Estimates for ideal, clean interfaces

We ran ML-estimated r2SCAN+rVV10 on a Pt(111)/OsO2(101) (rutile structure) stack (remark: this method has passed no lab check, and failed one on pairs that react) and found that its work of separation is 2.2 J/m².
We ran ML-estimated r2SCAN+rVV10 on MnSb(10-10) (P63/mmc)/CuMnAs(001) (P4/nmm) and found that its work of separation is 2.1 J/m².
We ran ML-estimated r2SCAN+rVV10 on Li2Se(110) (Fm-3m)/MgTiO3(10-14) (R-3) and found that its work of separation is 0.6 J/m².
We ran ML-estimated r2SCAN+rVV10 on YIr2(111) (Fd-3m)/CaCrO4(110) (I41/amd) (remark: this method failed a lab check: work of separation) and found that its work of separation is 2 J/m².
When Pnma CaZrO3(100) on Pca21 CoAsS(010) is calculated with ML-estimated r2SCAN+rVV10, the work of separation is 1.1 J/m².
We ran ML-estimated r2SCAN+rVV10 on MgF2(100) (P42/mnm)/BaCu2O2(001) (I41/amd) and found that its work of separation is 0.6 J/m².
When BP(110) (F-43m)/ScBO3(10-11) (R-3c) is calculated with ML-estimated r2SCAN+rVV10, the work of separation is 0.4 J/m².
We ran ML-estimated r2SCAN+rVV10 on R-3m LaCuO2(11-20) on Pnma MgB4(001) and found that its work of separation is 1.2 J/m².
We ran ML-estimated r2SCAN+rVV10 on TiAl(110) (P4/mmm)/Si(111) (Fd-3m) (remark: this method failed a lab check: work of separation) and found that its work of separation is 2.8 J/m².
We ran ML-estimated r2SCAN+rVV10 on WB(001) (I41/amd)/LiGa(100) (Fd-3m) and found that its work of separation is 2.5 J/m².
We ran ML-estimated r2SCAN+rVV10 on P63/mmc V2GaC(0001) on P-3m1 BaMg2As2(0001) (remark: this method failed a lab check: work of separation) and found that its work of separation is 2.2 J/m².
When AgGaSe2(101) (I-42d)/AlWO4(20-1) (C2/m) is calculated with ML-estimated r2SCAN+rVV10, the work of separation is 0.7 J/m².
We ran ML-estimated r2SCAN+rVV10 on Mo5Si3(110) (I4/mcm)/Li2AgSb(110) (F-43m) (remark: this method failed a lab check: work of separation) and found that its work of separation is 1.9 J/m².
When CsGeI3(11-20) (R3m)/GeO2(100) (P42/mnm) is calculated with ML-estimated r2SCAN+rVV10, the work of separation is 0.3 J/m².
We ran ML-estimated r2SCAN+rVV10 on Na(110) on Si2N2O(010) (sinoite structure) (remark: this method failed its lab check) and found that its work of separation is 1.4 J/m².
When LiGa(110) (Fd-3m)/HgIn(10-14) (R-3m) is calculated with ML-estimated r2SCAN+rVV10, the work of separation is 1.3 J/m².
When NbIr3(100) (Pm-3m)/VIr3(110) (Pm-3m) is calculated with ML-estimated r2SCAN+rVV10, the work of separation is 6.1 J/m².
When TmAu(100) (Pm-3m)/Co2MnSi(111) (Fm-3m) is calculated with ML-estimated r2SCAN+rVV10, the work of separation is 3.9 J/m².
When Ta4AlC3(0001) (P63/mmc)/MoTe2(001) (P21/m) is calculated with ML-estimated r2SCAN+rVV10, the work of separation is 1.7 J/m².
When ZrMo2(110) (Fd-3m)/VTc(110) (Pm-3m) is calculated with ML-estimated r2SCAN+rVV10, the work of separation is 5.1 J/m².
We ran ML-estimated r2SCAN+rVV10 on an Al(001)/VN(110) (rock salt structure) stack (remark: this method has passed no lab check, and failed one on pairs that react) and found that its work of separation is 2.7 J/m².
When Ta2Ni(110) (I4/mcm)/MoGe2(001) (Pnma) is calculated with ML-estimated r2SCAN+rVV10, the work of separation is 4.3 J/m².
We ran ML-estimated r2SCAN+rVV10 on Pnma Ni2Si(001) on Imma Zn2SnO4(100) [spinel (110)] (remark: this method failed a lab check: work of separation) and found that its work of separation is 2.1 J/m².
We ran ML-estimated r2SCAN+rVV10 on TbMg(100) (Pm-3m)/La2TiO5(001) (Pnma) (remark: this method failed a lab check: work of separation) and found that its work of separation is 2.4 J/m².